Approximate values from a learned model for materials that may not exist

[ML-r2SCAN shifted to the HSE06 gap] La2Mn3Sb4Te12 [P-1]: birefringence at long wavelengths = 0.37